About these data: all values are estimated by a machine-learned model of the named method and are neither calculated nor measured. Some random noise has been added.

We report the ML-predicted DFT-HSE06 binding energy of the complex for neutral defects (energy cost of separating the pair) for a complex of a P substitutional on O and an interstitial Hf atom in sinoite (Si2N2O) as 4.9 eV.
Turning to a C(O)-Si(O) pair in rutile tin dioxide, the ML-predicted DFT-HSE06 binding energy of the complex (neutral defects, energy released on pairing) amounts to about 2.11 eV.
The value we adopt for the ML-predicted DFT-HSE06 pair binding energy for neutral pair from neutral constituents (isolated defects minus complex) of a defect pair of Zn incorporated on the Si sublattice and Nb at an interstitial site in zirconium silicate (I41/amd, #141) is 8.09 eV.
In the ML-predicted DFT-HSE06 description of the Mg–Mn complex (Mg_{In}–Mnᵢ) in CuAu-I ordered In₀.₅Ga₀.₅As (P-4m2, no. 115, ordered alloy structure), the binding energy (positive if they attract) (between neutral defects) is 1.28 eV.
For the pair binding energy (positive if bound) for neutral defects of the Cr-Zr pair (Cr_{i}–Zr_{i}) in ordered Hf0.5Zr0.5O2 (Pc, an ordered alloy), ML-predicted DFT-HSE06 yields 0.37 eV.
With exchange and correlation described by ML-predicted DFT-HSE06, the binding energy (positive if they attract) (between neutral defects) for an O self-interstitial neighboring a vanadium substitutional on Zn in ZnO is about 4.0 eV.
For the binding energy (positive = bound) for neutral pair from neutral constituents of a Be$_{\mathrm{Si}}$-Li$_{\mathrm{i}}$ pair in β-silicon nitride (P6$_{3}$/m, hexagonal), ML-predicted DFT-HSE06 yields 5.20 eV.
With exchange and correlation described by ML-predicted DFT-HSE06, the binding energy (> 0 is attractive) for neutral pair from neutral constituents for a P-for-O substitution neighboring the Sc interstitial in rutile SnO2 (P42/mnm, tetragonal) is about 2.5 eV.
ML-predicted DFT-HSE06 predicts the binding energy (positive if they attract) (between neutral defects) for S on O's site next to interstitial N in α-quartz SiO2 (P3221) to be about 0.6 eV.
Our ML-predicted DFT-HSE06 estimate of the binding energy (neutral pair relative to its separate neutral parts, positive if bound) for 1L MoS2 with one selenium atom in place of a host S atom sitting right next to the S vacancy is 0.60 eV.
Using ML-predicted DFT-HSE06, we find that the binding energy Eb (neutral pair from neutral constituents, isolated defects minus complex) for an interstitial Ru atom neighboring Ti on the Sn site in cassiterite (tin(IV) oxide) is 1.3 eV.
Note that the ML-predicted DFT-HSE06 association energy (> 0 is attractive) for neutral defects for Au on Zn's site next to Br on Te's site in ZnTe (F-43m) is about 2.2 eV.
We report the ML-predicted DFT-HSE06 E_bind for neutral pair from neutral constituents (> 0 is attractive) for the aluminum-nickel pair (Al_i–Ni_i) in sinoite (disilicon dinitride oxide) as 2.0 eV.
